Estimates from a network trained on simulations for materials that may not exist.

| Crystal | Space group | Method | γ_surf [J/m2] |
|---|---|---|---|
| CoCu4 (101) surface | I4/m, tetragonal | ML-r2SCAN | 1.97 |